a-Y–Ti–Si–H (43 at.% Y, 28 at.% Ti, 16 at.% Si and 13 at.% H, mass density 2.708 g cm⁻³)
functional: ML-r2SCAN meta-GGA
remark: a learned potential made the glass
static dielectric constant: 17.1

amorphous silicon germanium yttrium oxide (Ge/(Si+Ge+Y) = 0.16, Y/(Si+Ge+Y) = 0.08)
functional: ML-r2SCAN meta-GGA
remark: a learned potential made the glass
static dielectric constant: 4.85

amorphous Ti65La22Al13 oxide
functional: ML-r2SCAN meta-GGA
remark: a learned potential made the glass
static dielectric constant: 25.2

a-SiLaAlOx (Si:La:Al = 53:27:20)
functional: ML-r2SCAN meta-GGA
remark: a learned potential made the glass
static dielectric constant: 9.7

a-Hf-Al-O-N (cation ratio Hf:Al = 86:14, N/(N+O) = 0.31)
functional: ML-r2SCAN meta-GGA
remark: a learned potential made the glass
static dielectric constant: 21.3

amorphous Si50Li41Y9 oxide
functional: ML-r2SCAN meta-GGA
remark: a learned potential made the glass
static dielectric constant: 6.97

a-TaTiLaOx (Ta:Ti:La = 45:37:18)
functional: ML-r2SCAN meta-GGA
remark: a learned potential made the glass
static dielectric constant: 23.5

amorphous Si35As26Se39
functional: ML-r2SCAN meta-GGA
remark: a learned potential made the glass
static dielectric constant: 8.4